Rb$_2$Ag$_4$S$_3$ (space group C2/m), point defect P$_{\mathrm{S}}$, at the chemical potential limit most favorable to the defect / ML-r2SCAN with HSE06 band edges (remark: further charges may be stable) / E$_f$(q = 0, E$_F$ = E$_{VBM}$) 2.6 eV
MgHfSe3 (space group R-3), Mg vacancy, in the growth that favours it most / ML-r2SCAN with HSE06 band edges (remark: further charges may be stable) / E$_f$(q = 0, E$_F$ = E$_{VBM}$) 1.8 eV
NaSmSe$_2$ (space group R$\bar{3}$m), point defect Li$_{\mathrm{Na}}$, at the chemical potential limit most favorable to the defect / ML-r2SCAN+rVV10 with HSE06 band edges (remark: further charges may be stable) / E$_f$(q = 0, E$_F$ = E$_{VBM}$) 0.3 eV
LuBiO$_3$ (space group C2/c), point defect F$_{\mathrm{O}}$, at the chemical potential limit most favorable to the defect / ML-r2SCAN with HSE06 band edges (remark: further charges may be stable) / E$_f$(q = 0, E$_F$ = E$_{VBM}$) 1.3 eV